ML-r²SCAN+rVV10 predicts that non-crystalline Hf0.82In0.18O1.91 (remark: a learned potential made the glass) has a Young's modulus of 142 GPa.